| formula | space group | functional | static dielectric constant |
|---|---|---|---|
| SrTa2Sb2O9 | C2/c | ML-PBEsol+U | 37 |
| Sr6YAl(PO3)6 | R-3 | ML-r²SCAN | 12 |
| Ba2Ca2GaCuO6 | C2/m | ML-r²SCAN | 15 |
| LaYS2F2 | P4mm | ML-r²SCAN | 16 |